Output of a DFT surrogate for real and hypothetical materials

Compound  Space group  Case  Functional  Remark  Result
Pm-3m ScRh3(100) on P21 HfZrO4(10-2) [ferroelectric hafnia (210)]  -  -  ML-r2SCAN+rVV10 with HSE06 band edges  this method failed a lab check  φBn 1.76 eV
NiSe4  P1  -  ML-r2SCAN+rVV10  -  K0 30.9 GPa
In3GaO6  Ia-3  -  ML-r2SCAN meta-GGA  -  static k value 11.8
K2CaSnO4  I-4  (310) surface plane  an ML model of the study of adsorption in HSE06 (starting from r2SCAN's structures)  -  hydrogen adsorption energy calculated with the HSE06 hybrid functional -0.24 eV
Sc2Pt5Al  Pbam  -  ML-HSE06 hybrid DFT  -  estimated band-gap energy 0.00 eV
a-Zn0.66Ga0.23In0.11O1.17  -  -  ML-r2SCAN+rVV10  a learned potential made the glass  Young's modulus 95 GPa
Lu6MnO8F4  P-3c1  (0001) surface plane, from the bulk band edges  ML-r2SCAN meta-GGA  -  IP 4.66 eV
Al3Cd/a-ZrO2 stack, with 4.5 O/nm² at the interface  -  -  ML-r2SCAN meta-GGA  a learned potential made the glass  unrelaxed W_sep 3.30 J/m^2